# Values estimated by a neural network for materials that may not exist (not simulated directly)

amorphous Ti75Ca19W6 by ML-DFT-r2SCAN (remark: a learned potential made the glass) → formation energy relative to the pure elements 0.26 eV/atom
amorphous Ga96Sn4 oxide by ML-r2SCAN+rVV10 (remark: a learned potential made the glass) → formation energy relative to the pure elements -1.98 eV/atom
amorphous Sb14Se33Te53 by ML-r2SCAN+rVV10 (remark: a learned potential made the glass) → formation energy relative to the pure elements 0.04 eV/atom
amorphous Sb72In21Si7 oxide by ML-r2SCAN+rVV10 (remark: a learned potential made the glass) → formation energy relative to the pure elements -1.63 eV/atom
a-La0.43Si0.41Ti0.16O1.785 by ML-r2SCAN+rVV10 (remark: a learned potential made the glass) → formation energy relative to the pure elements -3.43 eV/atom
amorphous In78Sn18Sb4 oxide by ML-r2SCAN+rVV10 (remark: a learned potential made the glass) → formation energy relative to the pure elements -1.77 eV/atom
amorphous Si83C17 at 2.225 g/cm³ by ML-r2SCAN+rVV10 (remark: a learned potential made the glass) → formation energy relative to the pure elements 0.33 eV/atom
a-La0.21S0.79 by ML-r2SCAN+rVV10 (remark: a learned potential made the glass) → formation energy relative to the pure elements -0.99 eV/atom
a-Hf0.49Zr0.41Y0.1O1.95 by ML-r2SCAN+rVV10 (remark: a learned potential made the glass) → formation energy relative to the pure elements -3.72 eV/atom
amorphous Sn67Hf17In16 oxide by ML-r2SCAN+rVV10 (remark: a learned potential made the glass) → formation energy relative to the pure elements -2.09 eV/atom
amorphous Al23Te44Se33 by ML-r2SCAN+rVV10 (remark: a learned potential made the glass) → formation energy relative to the pure elements -0.36 eV/atom
amorphous As75Te25 by ML-r2SCAN+rVV10 (remark: a learned potential made the glass) → formation energy relative to the pure elements 0.13 eV/atom
amorphous Si91Ba9 oxynitride with 40% N by ML-r2SCAN+rVV10 (remark: a learned potential made the glass) → formation energy relative to the pure elements -2.16 eV/atom
Ni0.48Ir0.12Ta0.07P0.33 metallic glass by ML-DFT-r2SCAN (remark: a learned potential made the glass) → formation energy relative to the pure elements -0.42 eV/atom
a-Ge0.77Al0.23O1.885 by ML-r2SCAN+rVV10 (remark: a learned potential made the glass) → formation energy relative to the pure elements -2.00 eV/atom
amorphous W75C25 at 2.607 g/cm³ by ML-r2SCAN+rVV10 (remark: a learned potential made the glass) → formation energy relative to the pure elements 0.51 eV/atom
a-NbZrAlOxNy (Nb:Zr:Al = 41:39:20, O:N = 94:6) by ML-r2SCAN+rVV10 (remark: a learned potential made the glass) → formation energy relative to the pure elements -3.12 eV/atom
amorphous silicon-nitrogen (75 at.% Si and 25 at.% N, mass density 2.298 g cm⁻³) by ML-r2SCAN+rVV10 (remark: a learned potential made the glass) → formation energy relative to the pure elements -0.22 eV/atom
a-HfScOxNy (Hf:Sc = 82:18, O:N = 50:50) by ML-r2SCAN+rVV10 (remark: a learned potential made the glass) → formation energy relative to the pure elements -2.72 eV/atom
a-Ge0.06Si0.26Sb0.19Se0.49 by ML-r2SCAN+rVV10 (remark: a learned potential made the glass) → formation energy relative to the pure elements -0.20 eV/atom
a-B0.52Si0.3Ge0.18O1.74 by ML-r2SCAN+rVV10 (remark: a learned potential made the glass) → formation energy relative to the pure elements -2.51 eV/atom
a-SiMgOxNy (Si:Mg = 84:16, O:N = 68:32) by ML-r2SCAN+rVV10 (remark: a learned potential made the glass) → formation energy relative to the pure elements -2.29 eV/atom
a-BAlOxNy (B:Al = 88:12, O:N = 24:76) by ML-r2SCAN+rVV10 (remark: a learned potential made the glass) → formation energy relative to the pure elements -1.38 eV/atom
a-ZrSiCaOxNy (Zr:Si:Ca = 58:30:12, O:N = 76:24) by ML-r2SCAN+rVV10 (remark: a learned potential made the glass) → formation energy relative to the pure elements -2.93 eV/atom
amorphous Te60Ta34Si6 oxide by ML-r2SCAN+rVV10 (remark: a learned potential made the glass) → formation energy relative to the pure elements -1.92 eV/atom
amorphous Hf76Y13Zr11 oxynitride with 40% N by ML-r2SCAN+rVV10 (remark: a learned potential made the glass) → formation energy relative to the pure elements -2.91 eV/atom
a-W0.57B0.43 by ML-DFT-r2SCAN (remark: a learned potential made the glass) → formation energy relative to the pure elements 0.02 eV/atom
a-Sb0.36Te0.41Se0.23 by ML-r2SCAN+rVV10 (remark: a learned potential made the glass) → formation energy relative to the pure elements -0.06 eV/atom
amorphous Ge23In34Se43 by ML-r2SCAN+rVV10 (remark: a learned potential made the glass) → formation energy relative to the pure elements -0.32 eV/atom
amorphous Zr77Al14Sc9 oxynitride with 6% N by ML-r2SCAN+rVV10 (remark: a learned potential made the glass) → formation energy relative to the pure elements -3.49 eV/atom
a-Ge0.11Sb0.23Te0.15Se0.51 by ML-r2SCAN+rVV10 (remark: a learned potential made the glass) → formation energy relative to the pure elements -0.14 eV/atom
a-Zn0.55In0.22Ge0.23O1.34 by ML-r2SCAN+rVV10 (remark: a learned potential made the glass) → formation energy relative to the pure elements -1.67 eV/atom